- orthorhombic titanium sesquisulfide (Imm2): ML-r2SCAN estimated band-gap energy 0.00 eV
- tetragonal Fe₇Au (P4/mmm): ML-r2SCAN estimated band-gap energy 0.00 eV
- Sr7CaHf3Np3S20 (C2): ML-r2SCANh estimated band-gap energy 1.99 eV
- tetragonal Al₂SnS₄ (I422): ML-r2SCAN estimated band-gap energy 2.13 eV
- monoclinic Ca₈Zn₃NiSb₈ (Pm): ML-r2SCAN+rVV10 estimated band-gap energy 0.00 eV
- tetragonal S₃Ir₄Si₄ (P4/mmm): ML-r2SCAN estimated band-gap energy 0.06 eV
- monoclinic Sb₃AsS₆ (P2₁/m): ML-r2SCAN+rVV10 estimated band-gap energy 0.48 eV
- tetragonal Cu₂Au₅Mn (I4/mmm): ML-r2SCAN estimated band-gap energy 0.00 eV